Estimates for ideal, clean interfaces

Within estimated r2SCAN+rVV10, η′-Cu6Sn5 (110)/fcc Rh (111) is found to have a work of separation per unit area of 3.26 J/m^2.
hexagonal Mg (10-10)/orthorhombic CsCuO (100) was studied in estimated r2SCAN+rVV10 (remark: this method failed a lab check: work of separation), where its work of separation per unit area equals 0.71 J/m^2.
monoclinic Ti8Se3 (20-1)/α-Pt2Si (101) was studied in estimated r2SCAN+rVV10, where its work of separation per unit area equals 4.26 J/m^2.
Within estimated r2SCAN+rVV10, zinc-blende BeTe (110)/half-Heusler ThNiSn (110) is found to have a work of separation per unit area of 1.09 J/m^2.